Estimated by a model fitted to DFT

Q: What does ML-r²SCAN+rVV10 give for Fm-3m Ca (111) with a P4/mmm CuAu (110) overlayer?
A: The work of separation is 2.6 J/m².

Task: estimate the ML-r²SCAN+rVV10 result for I-42d ZnGeAs2 (110) with a Cmcm ScGe2 (021) overlayer (remark: this method failed a lab check: work of separation).
Answer: work of separation 1.5 J/m²